cubic La4Y5MgInAg (space group F-43m, #216) by ML-r2SCAN, quasi-harmonic to first order -> r²SCAN orientation-averaged coefficient of linear thermal expansion at room temperature 11.7 ppm/K
tetragonal Ba2Bi (space group I4/mmm, #139) by ML-PBEsol + spin-orbit coupling -> ρ(300 K) 142 uOhm cm
orthorhombic Al4PbO7 (space group Pmn2_1, #31), Pb_i center by ML-r2SCAN with HSE06 band edges (remark: further charges may be stable) -> (1+/0) CTL above the VBM 3.51 eV
1L-MoSSe (Se side down) supported on Cd(0001) by ML-r2SCAN+rVV10 with HSE06 band edges (remark: this method failed a lab check) -> Schottky barrier Φ_n 0.49 eV
1L-BiOI supported on NbC(100) by ML-r2SCAN+rVV10 with HSE06 band edges (remark: this method failed a lab check) -> Schottky barrier Φ_n -0.58 eV
triclinic Li3AgMgBeAl4Se2S8 (space group P1, #1) by ML-r2SCANh -> formation enthalpy -1.32 eV atom⁻¹
olivine-type MgAl2S4, Nd_Mg center by ML-r2SCAN with HSE06 band edges (remark: further charges may be stable; 4f levels left out) -> (1+/0) CTL above the VBM 3.49 eV
rhombohedral RbLaS2 (space group R-3m, #166) by ML-r2SCAN+rVV10 -> estimated E_gap 2.90 eV